Neural-network predictions for possibly hypothetical materials (not first-principles results)

| crystal | theory | remark | result |
|---|---|---|---|
| AlAs0.1875P0.8125/In0.3125Ga0.6875As0.0625P0.9375 on GaAs(001) | ML-HSE06 with spin–orbit coupling | this method failed a lab check | band offset VBM(AlAs0.1875P0.8125) − VBM(In0.3125Ga0.6875As0.0625P0.9375) -0.43 eV |
| In0.6875Ga0.3125As0.4375P0.5625–Hg0.4375Zn0.5625S0.4375Se0.4375Te0.125 heterointerface, pseudomorphic on In0.1875Al0.8125P(001) | ML-HSE06 with spin–orbit coupling | this method failed a lab check | band offset VBM(In0.6875Ga0.3125As0.4375P0.5625) − VBM(Hg0.4375Zn0.5625S0.4375Se0.4375Te0.125) 0.34 eV |
| Si–Si0.8125Ge0.0625Sn0.125 heterointerface, pseudomorphic on Ge(110) | ML-HSE06 with spin–orbit coupling | this method failed a lab check | band offset VBM(Si) − VBM(Si0.8125Ge0.0625Sn0.125) -0.18 eV |
| AlAs–Si0.125Ge0.84375Sn0.03125 heterointerface, pseudomorphic on Si(001) | ML-HSE06 with spin–orbit coupling | this method failed a lab check | band offset VBM(AlAs) − VBM(Si0.125Ge0.84375Sn0.03125) -1.18 eV |
| MgTe0.8125S0.1875–Hg0.25Zn0.0625Cd0.6875Te heterointerface, pseudomorphic on CdTe(001) | ML-HSE06 with spin–orbit coupling | this method failed a lab check | band offset VBM(MgS0.1875Te0.8125) − VBM(Hg0.25Zn0.0625Cd0.6875Te) -0.72 eV |
| In0.75Ga0.25As0.8125Sb0.1875/In0.9375Al0.0625As on GaAs0.625Sb0.375(001) | ML-HSE06 with spin–orbit coupling | this method failed a lab check | band offset VBM(In0.75Ga0.25As0.8125Sb0.1875) − VBM(In0.9375Al0.0625As) 0.25 eV |
| Cd0.3125Zn0.6875Se–Zn0.125Mg0.875S0.3125Se0.6875 heterointerface, pseudomorphic on GaAs(001) | ML-HSE06 with spin–orbit coupling | this method failed a lab check | band offset VBM(Zn0.6875Cd0.3125Se) − VBM(Zn0.125Mg0.875S0.3125Se0.6875) 0.92 eV |
| GaSb0.875As0.125–GaSb0.5As0.5 heterointerface, pseudomorphic on Al0.5625Ga0.4375As0.25Sb0.75(001) | ML-HSE06 with spin–orbit coupling | this method failed a lab check | band offset VBM(GaAs0.125Sb0.875) − VBM(GaAs0.5Sb0.5) 0.14 eV |
| Ga0.625In0.375As–In0.875Ga0.125As0.6875P0.3125 heterointerface, pseudomorphic on In0.375Ga0.625As(001) | ML-HSE06 with spin–orbit coupling | this method failed a lab check | band offset VBM(In0.375Ga0.625As) − VBM(In0.875Ga0.125As0.6875P0.3125) 0.02 eV |
| In0.0625Ga0.9375As/GaAs0.1875P0.8125 on GaAs(001) | ML-HSE06 with spin–orbit coupling | this method failed a lab check | band offset VBM(In0.0625Ga0.9375As) − VBM(GaAs0.1875P0.8125) 0.24 eV |
| Al0.125In0.875P–AlSb0.5625As0.4375 heterointerface, pseudomorphic on InAs(110) | ML-HSE06 with spin–orbit coupling | this method failed a lab check | band offset VBM(In0.875Al0.125P) − VBM(AlAs0.4375Sb0.5625) -0.37 eV |
| InAs–Al0.1875In0.8125As heterointerface, pseudomorphic on AlP(001) | ML-HSE06 with spin–orbit coupling | this method failed a lab check | band offset VBM(InAs) − VBM(In0.8125Al0.1875As) 0.18 eV |